Neural-network predictions for possibly hypothetical materials:

According to ML-r²SCAN, a dilute Mn solute in Ru (P6<sub>3</sub>/mmc, no. 194) has a solution energy relative to the elemental solute of 0.14 eV.

According to ML-HSE06 + spin-orbit coupling, Cd0.125Mg0.875Te/Hg0.3125Mg0.6875Te on In0.75Al0.25As0.3125P0.125Sb0.5625(110) (remark: this method failed a lab check) has a valence band offset of Cd<sub>0.125</sub>Mg<sub>0.875</sub>Te with respect to Hg<sub>0.3125</sub>Mg<sub>0.6875</sub>Te of -0.39 eV.

At the ML-r²SCAN level, TiSi3 on amorphous HfO2 with 2 O/nm² between them (remark: a learned potential made the glass; this method failed a lab check) shows an effective work function of 3.97 eV.

At the ML-r²SCAN+rVV10 level, C4H9N4S (P-1) shows an estimated bandgap energy of 3.28 eV.